Estimates from a network trained on simulations.

With ML-r2SCAN, we obtain for Mn3Ru4Al (Pmmm, orthorhombic) a permittivity at 633 nm (ε1) of 1.
With ML-r2SCAN, we obtain for Sr5Cu2Bi (I4/mcm, tetragonal) a permittivity at 633 nm (ε1) of -1.
With ML-r2SCAN+rVV10, we obtain for Ba2Ga2NiSb4 (I4mm, tetragonal) a permittivity at 633 nm (ε1) of 4.
With ML-r2SCAN, we obtain for ordered SrZn0.5Mg0.5 (P21/m, monoclinic) a permittivity at 633 nm (ε1) of -9.
Calculations on Ag4In2Ga (P3m1) with ML-r2SCAN yield a permittivity at 633 nm (ε1) of -26.
Calculations on V5Mo2Zr (I4/mmm, tetragonal) with ML-r2SCAN yield a permittivity at 633 nm (ε1) of -1.
Calculations on Y2SnBi (Cmcm, orthorhombic) with ML-r2SCAN+rVV10 yield a permittivity at 633 nm (ε1) of 9.
With ML-r2SCAN, we obtain for La3Cu2Sn3 (Cmcm, orthorhombic) a permittivity at 633 nm (ε1) of 5.
With ML-r2SCAN, we obtain for Ag6Zn5Ge (Cmmm, orthorhombic) a permittivity at 633 nm (ε1) of -19.
Calculations on BaAu12 (I4/mmm) with ML-r2SCAN yield a permittivity at 633 nm (ε1) of -11.
Calculations on Sc2Au2Sn (Cmmm, orthorhombic) with ML-r2SCAN yield a permittivity at 633 nm (ε1) of 0.
Calculations on DyPt9Si4 (I4/mcm) with ML-r2SCAN yield a permittivity at 633 nm (ε1) of 3.
Calculations on YCoSi (P21/c, monoclinic) with ML-r2SCAN yield a permittivity at 633 nm (ε1) of 4.
Calculations on SrThCd2InRu3 (Amm2, orthorhombic) with ML-r2SCAN yield a permittivity at 633 nm (ε1) of -2.
With ML-r2SCAN, we obtain for Sc7Sn (Fm-3m, cubic) a permittivity at 633 nm (ε1) of -4.
With ML-r2SCAN, we obtain for Zn3MgSc3S8 (R-3m, rhombohedral) a permittivity at 633 nm (ε1) of 6.
Calculations on Sc4Ir2GaAu (R-3m) with ML-r2SCAN yield a permittivity at 633 nm (ε1) of -1.
Calculations on Sr2AgAu4Si3 (P-4m2) with ML-r2SCAN yield a permittivity at 633 nm (ε1) of -1.
With ML-r2SCAN, we obtain for LaAlSn3 (I4mm, tetragonal) a permittivity at 633 nm (ε1) of -7.
Calculations on BaCaMg (P4/nmm, tetragonal) with ML-r2SCAN yield a permittivity at 633 nm (ε1) of -8.
Calculations on Hf8Ta9Nb4Fe3 (P4/mmm, tetragonal) with ML-r2SCAN yield a permittivity at 633 nm (ε1) of -5.
Calculations on La6As3Se2S (C2/m, monoclinic) with ML-r2SCAN+rVV10 yield a permittivity at 633 nm (ε1) of 6.
With ML-r2SCAN, we obtain for Sr2Pd3Cu4 (C2/m) a permittivity at 633 nm (ε1) of -3.
Calculations on ordered Sr0.5Ca0.5AuSn (P-3m1, trigonal) with ML-r2SCAN yield a permittivity at 633 nm (ε1) of 5.
Calculations on Y3Zr4Sc3Ni18 (P-6, hexagonal) with ML-r2SCAN yield a permittivity at 633 nm (ε1) of -4.
Calculations on RePd3 (I-43m, cubic) with ML-r2SCAN yield a permittivity at 633 nm (ε1) of -5.
Calculations on NbFeBe (Imma, orthorhombic) with ML-r2SCAN yield a permittivity at 633 nm (ε1) of -1.
Calculations on Ti8B4C3N (P-3m1, trigonal) with ML-r2SCAN yield a permittivity at 633 nm (ε1) of 6.
Calculations on Ti4ZnSe4 (Cmmm, orthorhombic) with ML-r2SCAN yield a permittivity at 633 nm (ε1) of 1.
With ML-r2SCAN, we obtain for Rh6RuPt (P4/mmm, tetragonal) a permittivity at 633 nm (ε1) of -36.
Calculations on Ti4NbV3GeIr6 (P4/mmm, tetragonal) with ML-r2SCAN yield a permittivity at 633 nm (ε1) of 9.
With ML-r2SCAN, we obtain for Y2Ni6Ga (P-3m1, trigonal) a permittivity at 633 nm (ε1) of -6.